orthorhombic RbInS(100) slab (#37) | ML-r2SCAN meta-GGA | ionization potential (IP) 3.28 eV
monoclinic LiMn24Bi6I29(110) slab (#12) | ML-r2SCAN meta-GGA | ionization potential (IP) 5.01 eV
monoclinic W4O7Se(010) slab (#14) | ML-r²SCAN+rVV10 | ionization potential (IP) 5.47 eV
triclinic Ni2SCl8(100) slab (#2) | ML-r2SCAN meta-GGA | ionization potential (IP) 7.20 eV
Y2SeS2 (Immm), (103) surface | ML-r2SCAN meta-GGA | ionization potential (IP) 5.62 eV
monoclinic LiBiTeS(010) slab (#9) | ML-r²SCAN+rVV10 | ionization potential (IP) 5.34 eV
trigonal FeZrCl6(10-12) slab (#163) | ML-r²SCAN+U | ionization potential (IP) 6.65 eV
Ba4Sn2SbAsO13 (C2), (001) surface | ML-r2SCAN meta-GGA | ionization potential (IP) 4.74 eV
rhombohedral SrHgCl4(10-14) slab (#166) | ML-r2SCAN meta-GGA | ionization potential (IP) 7.55 eV
K7O2Br3 (I4/mmm), (001) surface | ML-r²SCAN+rVV10 | ionization potential (IP) 2.57 eV
orthorhombic BaTaNbO6(110) slab (#26) | ML-r²SCAN+rVV10 | ionization potential (IP) 6.25 eV
monoclinic ordered Sr0.5Ca0.5Si2NiO6(110) slab (#15) | ML-r2SCAN meta-GGA | ionization potential (IP) 6.35 eV
LuAuSiO5 (C2/c), (100) surface | ML-r2SCAN meta-GGA | ionization potential (IP) 6.69 eV
triclinic AsAgMo2O8(101) slab (#2) | ML-r2SCAN meta-GGA | ionization potential (IP) 6.88 eV
trigonal GdYAg2O4(10-12) slab (#164) | ML-r²SCAN+D4 | ionization potential (IP) 4.76 eV
tetragonal K2TeCl4(110) slab (#139) | ML-r²SCAN+rVV10 | ionization potential (IP) 5.65 eV